# Neural-network predictions for possibly hypothetical materials

formula, symmetry, method, estimated band gap [eV]
La2MnNi4C3, P3m1, ML-DFT-r2SCAN, 0.0